Estimated by a model fitted to DFT

Q: What does ML-estimated HSE06 give for tantalum replacing a hafnium atom next to a K_i interstitial in monoclinic HfO2 (space group P21/c) (remark: shallow levels aren't counted)?
A: The energy of the +1/0 transition above the valence band top is 4.81 eV.